Estimates, from a fitted model

Columns: ML-estimated elastic constant C12 [gigapascals]; ML-estimated Debye characteristic temperature [K]; ML-estimated mean atomic volume [Å³]
BaCo₂Ga₂C 49.3 309 17.1
SrAl₂F₈ 38.0 441 12.8
FePdGe6 (Im-3) 54 340 16.7
HfSc₂F₁₀ 29.9 423 14.9
Mn₀.₉₈Ni₀.₀₂ 60 428 12.4
Ba2Ni2AgF9 48.7 307 14.3
CeOs₂Ge₂ 95 253 18.2
ZrGd₃ 29.3 192 30
Mn3Al2(GeO4)3 119 607 10.4
TlAsSe₄ 11.8 146 28
Fe₀.₇₆Ni₀.₂₄ 122 400 12.1
Mg0.75Ta0.25 46.1 335 20
Ag₀.₈₂Cd₀.₁₈ 85 208 17.4
Ni₆Ga 153 424 11.2
NiAlAg₂ (Fm3̄m) 116 277 14.6
Ga₀.₉₄O 99 391 14.5
Mn₀.₃₁Pt₃.₆₉ 201 243 15.0
Zn₃Ge₂F₁₄ 26.8 364 11.9
Ta₀.₉₃Te₁.₉O₀.₁ 25.2 157 26
CeCoAl 38.5 269 18.8
CrPtMn 102 333 14.3
F 3.57 157 15.2
GaAsS₄ 2.06 239 24
Sr₂PBr 19.5 245 32